crystal  theory  remark  valence band offset ΔE_v (positive if lower in the second layer) [eV]
In0.625Ga0.375As0.0625P0.9375/In0.9375Ga0.0625As heterojunction on In0.297Ga0.703As(110)  ML-HSE06 + SOC  this method failed a lab check  -0.65
GaAs/In0.875Al0.125As0.25P0.75 heterojunction on GaAs(001)  ML-HSE06 + SOC  this method failed a lab check  0.20
In0.3125Ga0.6875As0.5625P0.4375/In0.25Ga0.75As on GaAs(110)  ML-HSE06 + SOC  this method failed a lab check  -0.26
Al0.8125Ga0.1875As/Al0.5Ga0.5P heterojunction on AlAs(001)  ML-HSE06 + SOC  this method failed a lab check  0.12
Al0.9375Ga0.0625As0.3125P0.6875/GaP heterojunction on GaP(001)  ML-HSE06 + SOC  this method failed a lab check  -0.28
Si0.34375Ge0.625Sn0.03125/Si0.71875Ge0.28125 on Si0.25Ge0.75(001)  ML-HSE06 + SOC  this method failed a lab check  0.24
InSb/In0.8125Ga0.1875As heterojunction on In0.8125Al0.1875Sb(001)  ML-HSE06 + SOC  this method failed a lab check  0.21
In0.25Al0.75As0.875Sb0.125/In0.0625Ga0.9375As0.75Sb0.25 heterojunction on In0.25Ga0.75As(001)  ML-HSE06 + SOC  this method failed a lab check  -0.45
AlSb/Al0.75Ga0.25Sb heterojunction on InP0.5625Sb0.4375(001)  ML-HSE06 + SOC  this method failed a lab check  -0.13
GaSb/Zn0.5Mg0.5Te heterojunction on InP(001)  ML-HSE06 + SOC  this method failed a lab check  1.13
Zn0.1875Cd0.8125Se/In0.8125Al0.1875As0.5Sb0.5 on InP(001)  ML-HSE06 + SOC  this method failed a lab check  -1.35
Al0.125Ga0.875As0.375P0.625/Si0.125Ge0.875 heterojunction on Ge(110)  ML-HSE06 + SOC  this method failed a lab check  -0.79
In0.6875Al0.3125P/Si0.875Ge0.125 heterojunction on InP(001)  ML-HSE06 + SOC  this method failed a lab check  -0.57
Si0.34375Ge0.65625/Si0.40625Ge0.59375 heterojunction on Si0.5Ge0.5(001)  ML-HSE06 + SOC  this method failed a lab check  0.07
In0.125Al0.875As0.3125Sb0.6875/In0.8125Ga0.1875As0.4375Sb0.5625 heterojunction on InAs0.125Sb0.875(001)  ML-HSE06 + SOC  this method failed a lab check  -0.15
GaAs/GaAs0.1875Sb0.8125 heterojunction on GaAs(001)  ML-HSE06 + SOC  this method failed a lab check  -0.98
GaAs0.5Sb0.5/GaAs0.9375P0.0625 heterojunction on InP(001)  ML-HSE06 + SOC  this method failed a lab check  0.21
In0.0625Ga0.9375As0.6875Sb0.3125/In0.75Ga0.25As0.125P0.875 heterojunction on In0.375Ga0.625As(001)  ML-HSE06 + SOC  this method failed a lab check  0.67
Zn0.75Cd0.25Se0.625Te0.375/Hg0.375Zn0.625Se0.4375Te0.5625 heterojunction on CdS0.5625Te0.4375(001)  ML-HSE06 + SOC  this method failed a lab check  -0.19
In0.0625Al0.6875Ga0.25As/Al0.75Ga0.25As0.5625P0.4375 heterojunction on AlSb(001)  ML-HSE06 + SOC  this method failed a lab check  0.07
Si0.125Ge0.875/Si0.625Ge0.375 on GaAs(001)  ML-HSE06 + SOC  this method failed a lab check  0.31
Al0.6875Ga0.3125As/In0.5Al0.125Ga0.375P heterojunction on GaAs0.25P0.75(001)  ML-HSE06 + SOC  this method failed a lab check  0.20
In0.25Ga0.75As0.1875Sb0.8125/In0.625Al0.0625Ga0.3125As heterojunction on InP(001)  ML-HSE06 + SOC  this method failed a lab check  0.80
In0.25Ga0.75As0.0625Sb0.9375/ZnS0.3125Se0.5Te0.1875 heterojunction on InAs(001)  ML-HSE06 + SOC  this method failed a lab check  1.06